Rough figures, taken from calculations and perturbed at random.

Here the solute segregation energy ΔE_seg referenced to a bulk-like site in Si for antimony occupying germanium or silicon sites at the interface of silicon grown on (001)-oriented Si0.75Ge0.25 (0.83×10¹⁴ per cm²) (remark: the alloy is an ordered stand-in) is given by approximate r2SCAN as about 0.01 eV.
Turning to interstitial H at the In0.5Ga0.5As/InP(001) interface (1.43×10¹⁴ per cm²), the approximate HSE06 E(solute at interface) − E(solute in bulk In0.5Ga0.5As) amounts to 0.0 eV.
Applied to interfacial Sb-site Te in the InAs/GaSb(001) heterostructure (1.33×10¹⁴ per cm²), approximate HSE06 gives the E(solute at interface) − E(solute in bulk GaSb) as about -0.10 eV.
We consider boron substituted for germanium or silicon at the interface of Ge grown on Si(110) (1.59×10¹⁴ per cm²), for which the approximate HSE06 solute segregation energy ΔE_seg referenced to a bulk-like site in Ge is 0.12 eV.
Result for Br as an interstitial at the interface of Ge on Si(001) (0.84×10¹⁴ per cm²), approximate r2SCAN level, solute segregation energy ΔE_seg referenced to a bulk-like site in Si: about -0.4 eV.
Property: solute segregation energy ΔE_seg referenced to a bulk-like site in Ge; system: GaAs on Ge(001) with Si incorporated on Ge sites at the interface (1.55×10¹⁴ per cm²); approximate r2SCAN value: -0.14 eV.
Based on approximate r2SCAN, the solute segregation energy ΔE_seg referenced to a bulk-like site in Si for F in an interfacial interstitial site of the Si0.5Ge0.5/Si(001) heterostructure (0.84×10¹⁴ per cm²) (remark: the alloy is an ordered stand-in) is estimated at 0.0 eV.
The approximate r2SCAN result for the E(solute at interface) − E(solute in bulk GaN) of interfacial N-site O in the AlN/GaN(0001) heterostructure (0.71×10¹⁴ per cm²) is about 0.3 eV.
Entry for O as an interstitial at the interface of Si0.5Ge0.5 on Ge(001) (1.55×10¹⁴ per cm²) (remark: the alloy is an ordered stand-in): approximate HSE06 E(solute at interface) − E(solute in bulk Si0.5Ge0.5) = -0.02 eV.
The entry for S in place of N at the interface of AlN on GaN(0001) (2.85×10¹⁴ per cm²) records the approximate r2SCAN E(solute at interface) − E(solute in bulk AlN) as about -0.72 eV.
Modelling tin substituted for germanium or silicon at the interface of Ge grown on Si(110) (1.59×10¹⁴ per cm²) with approximate r2SCAN, one finds that the solute segregation energy ΔE_seg referenced to a bulk-like site in Ge is about 0.0 eV.
The approximate r2SCAN E(solute at interface) − E(solute in bulk In0.5Ga0.5P) for Sc replacing Ga or In at the interface of In0.5Ga0.5P grown on GaAs(001) (0.78×10¹⁴ per cm²) is 0.09 eV.
The approximate r2SCAN result for the E(solute at interface) − E(solute in bulk In0.5Ga0.5As) of interfacial As-site Sb in the In0.5Al0.5As/In0.5Ga0.5As(001) heterostructure (1.44×10¹⁴ per cm²) is 0.05 eV.
Our approximate HSE06 estimate of the solute segregation energy ΔE_seg referenced to a bulk-like site in Ge for the Ge/Si(001) heterojunction with O incorporated interstitially at the interface (1.69×10¹⁴ per cm²) (remark: a nearly equal site gives another shift) is -1.60 eV.
Q: What is the approximate r2SCAN solute segregation energy ΔE_seg referenced to a bulk-like site in Ge for thallium substituted for germanium or silicon at the interface of Ge grown on Si(111) (1.95×10¹⁴ per cm²)? A: 0.0 eV.
System: antimony occupying germanium or silicon sites at the interface of silicon grown on (001)-oriented Si0.75Ge0.25 (1.66×10¹⁴ per cm²) (remark: the alloy is an ordered stand-in); functional: approximate r2SCAN; E(solute at interface) − E(solute in bulk Si0.75Ge0.25): -0.01 eV.
According to approximate r2SCAN, the solute segregation energy ΔE_seg referenced to a bulk-like site in Si for boron substituted for germanium or silicon at the interface of Ge grown on Si(110) (1.59×10¹⁴ per cm²) equals about -0.42 eV.
